Machine-learning estimates, not calculations

| Compound | System | Method | Remark | Result |
|---|---|---|---|---|
| corundum (Al2O3) | nearest-neighbour configuration of substitutional Sn on the Al site and As at a site normally held by O | estimated HSE06 | shallow levels aren't counted | (0/-2) level measured from the valence band maximum 6.33 eV |
| orthorhombic Si2N2O | Cl on N's site next to interstitial Cu | ML-predicted HSE06 | shallow levels aren't counted | ε(+1/-1) referenced to the valence band edge 4.71 eV |
| baddeleyite-type HfO2 | one Ag atom in place of a host Hf atom with interstitial Cr as its nearest neighbour | surrogate HSE06 | shallow levels aren't counted | transition level for +1/0 relative to the VBM 1.71 eV |
| Hf0.5Zr0.5O2 in hafnia's polar orthorhombic form, with Hf and Zr in alternate (001) planes | Ti occupying one Zr site next to Ag at a site normally held by Zr | ML-estimated HSE06 | shallow levels aren't counted | energy of the +2/+1 transition above the valence band top 0.39 eV |